Surrogate-model predictions

According to surrogate HSE06, a cobalt–boron defect pair (Co<sub>i</sub>–B<sub>Al</sub>) in aluminum nitride (AlN) has a binding energy (positive if they attract) (Fermi level at the conduction band's bottom) of 1.21 eV.
According to ML-predicted HSE06, a hafnium–boron defect pair (Hf<sub>Sn</sub>–B<sub>Sn</sub>) in tetragonal tin monoxide (remark: shallow levels aren't counted) has a transition level above valence band (0/-1) of 0.43 eV.
At the ML-predicted HSE06 level, migration of the chromium interstitial in magnesium oxide (MgO) (q = 0) shows a migration barrier of 0.42 eV.
According to ML-HSE06, Cu on Ga's site next to Sn on Ga's site in zinc-blende GaSb (F-43m) has a binding energy (positive if they attract) (between neutral defects) of 0.95 eV.
According to ML-estimated HSE06, a vacancy–indium defect pair (V<sub>Ga</sub>–In<sub>Ga</sub>) in gallium phosphide (GaP) has a binding energy (positive if they attract) (In_Ga(0) + v_Ga(0) → In_Ga–v_Ga(0)) of 0.15 eV.
At the ML-predicted r2SCAN level, Ar migration by the interstitial mechanism in Y2O3 (Ia-3) (bixbyite, charge 0) shows a migration barrier of 1.26 eV.
At the ML-predicted HSE06 level, O on C's site next to interstitial Ni in 4H-SiC (P63mc) shows a binding energy (positive if they attract) (Fermi level at the conduction band's bottom) of 1.39 eV.
At the ML-HSE06 level, Si on Zr's site next to interstitial Fe in HfZrO4 (Pc) (an ordered alloy) shows a binding energy (positive if they attract) (Fermi level at the conduction band's bottom) of 0.4 eV.